Compound, Functional, Remark, Result
"interface of NaSbO3 with Sr0.5Ca0.5HfO3, coherently strained to (001)-oriented KNbO3", an ML model of a dielectric-dependent hybrid + SOC, this method failed a lab check, conduction-band offset (Sr0.5Ca0.5HfO3 minus NaSbO3) 3.78 eV
"interface of BiScO3 with SrTiO3, coherently strained to (001)-oriented SrTiO3", an ML model of a dielectric-dependent hybrid + SOC, this method failed a lab check, conduction-band offset (SrTiO3 minus BiScO3) -0.76 eV
CaSn0.5Ti0.5O3/K0.5Ag0.5Ta0.25Nb0.75O3 on Ba0.5Pb0.5Sn0.5Ti0.5O3(001), an ML model of a dielectric-dependent hybrid + SOC, this method failed a lab check, conduction-band offset (K0.5Ag0.5Ta0.25Nb0.75O3 minus CaSn0.5Ti0.5O3) -1.48 eV
BaHf0.25Sn0.75O3/PbTiO3 on SrZr0.5Sn0.5O3(001), an ML model of a dielectric-dependent hybrid + SOC, this method failed a lab check, conduction-band offset (PbTiO3 minus BaHf0.25Sn0.75O3) -0.85 eV
"interface of β-(Al0.375Ga0.625)2O3 with β-AlGaO3, coherently strained to (−201)-oriented β-InGaO3", an ML model of a dielectric-dependent hybrid + SOC, this method failed a lab check, conduction-band offset (β-AlGaO3 minus β-Al0.75Ga1.25O3) 0.24 eV
"interface of K0.5Ag0.5Nb0.5Sb0.5O3 with LaAl0.25Y0.75O3, coherently strained to (001)-oriented AgNbO3", an ML model of a dielectric-dependent hybrid + SOC, this method failed a lab check, conduction-band offset (LaAl0.25Y0.75O3 minus K0.5Ag0.5Nb0.5Sb0.5O3) 2.62 eV
"interface of LaLuO3 with YInO3, coherently strained to (001)-oriented K0.5Ag0.5Ta0.75Sb0.25O3", an ML model of a dielectric-dependent hybrid + SOC, this method failed a lab check, conduction-band offset (YInO3 minus LaLuO3) -2.06 eV
"interface of β-Al1.25In0.25Ga0.5O3 with β-(Al0.625Ga0.375)2O3, coherently strained to (001)-oriented β-AlGaO3", an ML model of a dielectric-dependent hybrid + SOC, this method failed a lab check, conduction-band offset (β-Al1.25Ga0.75O3 minus β-Al1.25In0.25Ga0.5O3) 0.54 eV
"interface of CaSnO3 with KNb0.75Sb0.25O3, coherently strained to (001)-oriented SrTiO3", an ML model of a dielectric-dependent hybrid + SOC, this method failed a lab check, conduction-band offset (KNb0.75Sb0.25O3 minus CaSnO3) -1.44 eV
β-Al0.75In0.5Ga0.75O3/β-Al0.25In0.25Ga1.5O3 on β-Al0.75In0.5Ga0.75O3(010), an ML model of a dielectric-dependent hybrid + SOC, this method failed a lab check, conduction-band offset (β-Al0.25In0.25Ga1.5O3 minus β-Al0.75In0.5Ga0.75O3) -0.02 eV
"interface of Sr0.5Pb0.5HfO3 with AgSbO3, coherently strained to (001)-oriented NdScO3", an ML model of a dielectric-dependent hybrid + SOC, this method failed a lab check, conduction-band offset (AgSbO3 minus Sr0.5Pb0.5HfO3) -3.21 eV
"interface of SrHfO3 with CaHfO3, coherently strained to (001)-oriented Ba0.5Ca0.5Hf0.75Ge0.25O3", an ML model of a dielectric-dependent hybrid + SOC, this method failed a lab check, conduction-band offset (CaHfO3 minus SrHfO3) 0.34 eV